compound & space group & system & theory & remark & result \\
\hline
monoclinic GeSiS$_{3}$ & P2$_{1}$/c, No. 14 & H at an interstitial site (H$_{i}$), in the growth that favours it most & ML-r²SCAN+rVV10 with HSE06 band edges & further charges may be stable & formation energy with Fermi level in mid gap 1.50 eV \\
L-Mg$_{2}$NF & - & Ho incorporated on the Mg sublattice (Ho$_{Mg}$), in the growth that favours it most & ML-r²SCAN with HSE06 band edges & further charges may be stable & formation energy with Fermi level in mid gap 0.95 eV \\
triclinic BaSi$_{7}$P$_{10}$ & P1, No. 1 & P-on-Si antisite defect (P$_{Si}$), in the growth that favours it most & ML-r²SCAN with HSE06 band edges & further charges may be stable & formation energy with Fermi level in mid gap 0.47 eV \\
cubic beryllium magnesium telluride BeMg$_{3}$Te$_{4}$ & P-43m, No. 215 & vacancy on the Te sublattice (V$_{Te}$), in the growth that favours it most & ML-r²SCAN+rVV10 with HSE06 band edges & further charges may be stable & formation energy with Fermi level in mid gap 2.86 eV \\
monoclinic SnSi$_{31}$O$_{64}$ & C2, No. 5 & native Si interstitial (Si$_{i}$), in the growth that favours it most & ML-r²SCAN with HSE06 band edges & further charges may be stable & formation energy with Fermi level in mid gap 5.45 eV \\
triclinic barium strontium magnesium oxide Ba$_{3}$SrMg$_{4}$O$_{8}$ & P-1, No. 2 & Li incorporated on the Sr sublattice (Li$_{Sr}$), in the growth that favours it most & ML-r²SCAN with HSE06 band edges & further charges may be stable & formation energy with Fermi level in mid gap 0.40 eV \\
beta-bismuth orthoniobate & - & Mg at an interstitial site (Mg$_{i}$) & an ML model of the study of a defect (r²SCAN, against HSE06's band edges) & further charges may be stable & defect's formation energy in mid-gap, under the growth that favours it 1.13 eV \\
tetragonal barium trisulfide (BaS$_{3}$) & P-42$_{1}$m, No. 113 & Al at an interstitial site (Al$_{i}$), in the growth that favours it most & ML-r²SCAN+rVV10 with HSE06 band edges & further charges may be stable & formation energy with Fermi level in mid gap 3.07 eV \\
tetragonal strontium platinum nitride Sr$_{2}$PtN$_{2}$ & I4/mmm, No. 139 & native N interstitial (N$_{i}$), in the growth that favours it most & ML-r²SCAN with HSE06 band edges & further charges may be stable & formation energy with Fermi level in mid gap 2.56 eV \\
tetragonal vanadium iridium gallium antimonide V$_{2}$Ir$_{2}$GaSb & I-42d, No. 122 & vacancy on the Ir sublattice (v$_{Ir}$), in the growth that favours it most & ML-r²SCAN with HSE06 band edges & further charges may be stable & formation energy with Fermi level in mid gap 2.23 eV \\
tetragonal magnesium zinc sulfide MgZnS$_{2}$ & P-4m2, No. 115 & F incorporated on the S sublattice (F$_{S}$) & an ML model of the study of a defect (r²SCAN+rVV10, against HSE06's band edges) & further charges may be stable & defect's formation energy in mid-gap, under the growth that favours it 1.05 eV \\
tetragonal MgGa$_{2}$SiAs$_{4}$ & I-42m, No. 121 & Ti incorporated on the Ga sublattice (Ti$_{Ga}$), in the growth that favours it most & ML-r²SCAN with HSE06 band edges & further charges may be stable & formation energy with Fermi level in mid gap 1.58 eV \\
trigonal strontium magnesium antimonide SrMg$_{2}$Sb$_{2}$ & P-3m1, No. 164 & vacancy on the Mg sublattice (V$_{Mg}$), in the growth that favours it most & ML-r²SCAN+rVV10 with HSE06 band edges & further charges may be stable & formation energy with Fermi level in mid gap 1.01 eV \\
hexagonal Dy$_{3}$Sc$_{4}$GaNiSe$_{13}$ & P6$_{3}$, No. 173 & vanadium incorporated on the Dy sublattice, in the growth that favours it most & ML-r²SCAN with HSE06 band edges & further charges may be stable & formation energy with Fermi level in mid gap 1.09 eV \\
monoclinic barium strontium oxide Ba$_{5}$SrO$_{6}$ & C2/m, No. 12 & Pr incorporated on the Sr sublattice (Pr$_{Sr}$), in the growth that favours it most & ML-r²SCAN with HSE06 band edges & further charges may be stable & formation energy with Fermi level in mid gap -1.93 eV \\
trigonal BiMgIO$_{6}$ & P312, No. 149 & vacancy on the O sublattice (V$_{O}$), in the growth that favours it most & ML-r²SCAN with HSE06 band edges & further charges may be stable & formation energy with Fermi level in mid gap 1.39 eV \\
NpGa2S4 & P4/nnc & O on S's site, in the growth that favours it most & ML-r²SCAN with HSE06 band edges & further charges may be stable & formation energy with Fermi level in mid gap 0.93 eV \\
orthorhombic calcium zinc selenide CaZnSe$_{2}$ & Pmn2$_{1}$, No. 31 & native Ca interstitial (Ca$_{i}$), in the growth that favours it most & ML-r²SCAN+rVV10 with HSE06 band edges & further charges may be stable & formation energy with Fermi level in mid gap 1.53 eV \\
monoclinic scandium orthotantalate (ScTaO$_{4}$) & P2/c, No. 13 & Sb incorporated on the Sc sublattice (Sb$_{Sc}$) & an ML model of the study of a defect (r²SCAN, against HSE06's band edges, with one trapped carrier's self-interaction removed) & further charges may be stable & defect's formation energy in mid-gap, under the growth that favours it -0.15 eV \\
hexagonal GdGeSi$_{3}$O$_{9}$ & P-6c2, No. 188 & Ga incorporated on the Si sublattice (Ga$_{Si}$), in the growth that favours it most & ML-r²SCAN with HSE06 band edges & further charges may be stable & formation energy with Fermi level in mid gap 0.27 eV \\
Sr2CdO3 & Cmcm & interstitial H, in the growth that favours it most & ML-r²SCAN with HSE06 band edges & further charges may be stable & formation energy with Fermi level in mid gap 0.16 eV \\
GeS2 & I-42d & interstitial Br & an ML model of the study of a defect (r²SCAN, against HSE06's band edges) & further charges may be stable & defect's formation energy in mid-gap, under the growth that favours it 2.41 eV \\
orthorhombic Cs-Hg-Pb compound Cs$_{2}$HgPb & Cmcm, No. 63 & vacancy on the Hg sublattice (V$_{Hg}$), in the growth that favours it most & ML-r²SCAN with HSE06 band edges & further charges may be stable & formation energy with Fermi level in mid gap 0.54 eV \\
rhombohedral rubidium yttrium sulfide RbYS$_{2}$ & R-3m, No. 166 & Si incorporated on the S sublattice (Si$_{S}$) & an ML model of the study of a defect (r²SCAN+rVV10, against HSE06's band edges) & further charges may be stable & defect's formation energy in mid-gap, under the growth that favours it 2.87 eV \\
monoclinic cadmium zinc selenide CdZn$_{2}$Se$_{3}$ & Cc, No. 9 & Ge incorporated on the Se sublattice (Ge$_{Se}$) & an ML model of the study of a defect (r²SCAN+rVV10, against HSE06's band edges, with one trapped carrier's self-interaction removed) & further charges may be stable & defect's formation energy in mid-gap, under the growth that favours it 2.25 eV \\
Mg3CdS4 & P-43m & S vacancy, in the growth that favours it most & ML-r²SCAN with HSE06 band edges & further charges may be stable & formation energy with Fermi level in mid gap 2.22 eV \\
orthorhombic dimagnesium silicate (Mg$_{2}$SiO$_{4}$) & Pnma, No. 62 & native Si interstitial (Si$_{i}$), in the growth that favours it most & ML-r²SCAN with HSE06 band edges & further charges may be stable & formation energy with Fermi level in mid gap 4.46 eV \\
triclinic Cu$_{6}$As$_{4}$S$_{9}$ & P1, No. 1 & Mg incorporated on the Cu sublattice (Mg$_{Cu}$), in the growth that favours it most & ML-r²SCAN with HSE06 band edges & further charges may be stable & formation energy with Fermi level in mid gap 0.94 eV \\
orthorhombic yttrium copper hafnium oxide Y$_{2}$CuHfO$_{6}$ & Ibca, No. 73 & La incorporated on the Hf sublattice (La$_{Hf}$), in the growth that favours it most & ML-r²SCAN with HSE06 band edges & further charges may be stable & formation energy with Fermi level in mid gap 1.57 eV \\
monoclinic Al$_{3}$AsP$_{2}$ & Cc, No. 9 & C incorporated on the P sublattice (C$_{P}$), in the growth that favours it most & ML-r²SCAN+rVV10 with HSE06 band edges & further charges may be stable & formation energy with Fermi level in mid gap 1.13 eV \\
monoclinic Zn$_{2}$TeS & Cm, No. 8 & Li incorporated on the Zn sublattice (Li$_{Zn}$), in the growth that favours it most & ML-r²SCAN with HSE06 band edges & further charges may be stable & formation energy with Fermi level in mid gap -0.21 eV \\
cubic Te$_{2}$Si & Fm-3m, No. 225 & vacancy on the Te sublattice (V$_{Te}$), in the growth that favours it most & ML-r²SCAN with HSE06 band edges & further charges may be stable & formation energy with Fermi level in mid gap 1.16 eV \\